{"formula": "Ca2Mg3Ga5P3Rh3", "sg": "P4/mmm", "xc": "ML-r2SCAN", "ε_2^inter(2 eV)": 14.3}